ML-r2SCAN with HSE06 band edges gives a film of LaB6 on β-Ga2O3(001) (remark: this method failed a lab check) an n-SBH of 0.01 eV.

ML-r2SCAN with HSE06 band edges predicts that a film of RhSn2 on Si(111) (remark: this method failed a lab check) has an n-SBH of 0.66 eV.

ML-r2SCAN with HSE06 band edges predicts that a film of ErSb on AlGaN2(0001) (remark: this method failed a lab check; 4f levels left out) has an n-SBH of 1.38 eV.

ML-r2SCAN with HSE06 band edges gives a film of Pd2Ga on 4H-SiC(000-1) (remark: this method failed a lab check) an n-SBH of 1.21 eV.

ML-r2SCAN with HSE06 band edges predicts that a film of VPt3 on GaAs(110) (remark: this method failed a lab check) has an n-SBH of 0.61 eV.

ML-r2SCAN with HSE06 band edges gives a film of NiB on 6H-SiC(000-1) (remark: this method failed a lab check) an n-SBH of 1.02 eV.

ML-r2SCAN with HSE06 band edges gives a film of ScNi on AlGaSb2(110) (remark: this method failed a lab check) an n-SBH of 0.24 eV.

ML-r2SCAN with HSE06 band edges gives a film of ErPt3 on 6H-SiC(0001) (remark: this method failed a lab check; 4f levels left out) an n-SBH of 1.33 eV.

ML-r2SCAN with HSE06 band edges predicts that a film of Ca on ZnO(0001) (remark: this method failed a lab check) has an n-SBH of -0.03 eV.

ML-r2SCAN with HSE06 band edges predicts that Er5Si3 on Si(001), with segregated Ag (remark: this method failed a lab check; 4f levels left out) has an n-SBH of 0.22 eV.

ML-r2SCAN with HSE06 band edges predicts that a film of WB2 on BeTe(001) (remark: this method failed a lab check) has an n-SBH of 1.73 eV.

ML-r2SCAN with HSE06 band edges gives a film of YZn on Ga2AsSb(001) (remark: this method failed a lab check) an n-SBH of -0.15 eV.

ML-r2SCAN with HSE06 band edges predicts that a film of Hf5Si3 on H-terminated diamond(001) (remark: this method failed a lab check) has an n-SBH of 4.82 eV.

ML-r2SCAN with HSE06 band edges gives a film of NbGa3 on ZnTe(001) (remark: this method failed a lab check) an n-SBH of 1.08 eV.

ML-r2SCAN with HSE06 band edges gives a film of Zr3Si2 on InP(001) (remark: this method failed a lab check) an n-SBH of 0.37 eV.

ML-r2SCAN with HSE06 band edges gives TiRu on ZnO(000-1) (remark: this method failed a lab check) an n-SBH of 0.31 eV.

ML-r2SCAN with HSE06 band edges gives a film of Mg5Ga2 on GaAs(001) (remark: this method failed a lab check) an n-SBH of 0.51 eV.

ML-r2SCAN with HSE06 band edges gives Mg2Au on Cd2SeTe(001) (remark: this method failed a lab check) an n-SBH of -0.24 eV.

ML-r2SCAN with HSE06 band edges predicts that a film of MgAu on Cd2SeTe(110) (remark: this method failed a lab check) has an n-SBH of -0.14 eV.

ML-r2SCAN with HSE06 band edges gives a film of Ni3Sn4 on SiGe(110) (remark: this method failed a lab check) an n-SBH of 0.76 eV.

ML-r2SCAN with HSE06 band edges gives a film of YAu on InAlAs2(110) (remark: this method failed a lab check) an n-SBH of 0.30 eV.

ML-r2SCAN with HSE06 band edges gives a film of ScZn on BeTe(110) (remark: this method failed a lab check) an n-SBH of 1.25 eV.

ML-r2SCAN with HSE06 band edges predicts that a film of TaMoN on AlGaN2(10-10) (remark: this method failed a lab check) has an n-SBH of 1.55 eV.

ML-r2SCAN with HSE06 band edges gives a film of PdGa on CdZnTe2(110) (remark: this method failed a lab check) an n-SBH of 0.65 eV.

ML-r2SCAN with HSE06 band edges predicts that a film of YPt2 on AlN(000-1) (remark: this method failed a lab check) has an n-SBH of 1.87 eV.

ML-r2SCAN with HSE06 band edges gives a film of WB on GaN(10-10) (remark: this method failed a lab check) an n-SBH of 0.87 eV.

ML-r2SCAN with HSE06 band edges predicts that a film of V5Si3 on GaN(0001) (remark: this method failed a lab check) has an n-SBH of 0.76 eV.

ML-r2SCAN with HSE06 band edges gives TaV2 on c-BN(001) (remark: this method failed a lab check) an n-SBH of 3.17 eV.

ML-r2SCAN with HSE06 band edges gives a film of Rh2Ge on β-Ga2O3(001) (remark: this method failed a lab check) an n-SBH of 1.05 eV.

ML-r2SCAN with HSE06 band edges predicts that a film of Sc3CoC4 on GaAs(001) (remark: this method failed a lab check) has an n-SBH of 0.38 eV.

ML-r2SCAN with HSE06 band edges gives Ni3Sn4 on AlGaAs2(001) (remark: this method failed a lab check) an n-SBH of 0.98 eV.

ML-r2SCAN with HSE06 band edges predicts that a film of ZrRu on CdZnTe2(001) (remark: this method failed a lab check) has an n-SBH of 0.67 eV.